# Surrogate-model predictions for materials that may not exist (not first-principles results)

When PrOCl(001) [P4/nmm] on a ScAlN2(110) [Pmc2_1] [wurtzite (10-10)] substrate is calculated with ML-r2SCAN+rVV10 with HSE06 band edges (remark: 4f levels left out), the valence offset (film less substrate) is -2.65 eV.